# ML estimates for known or invented materials (not simulated directly)

* amorphous Si67La27Sc6 oxynitride with 17% N: ML-hybrid DFT (HSE06) (remark: a learned potential made the glass) predicted gap with tail states 4.72 eV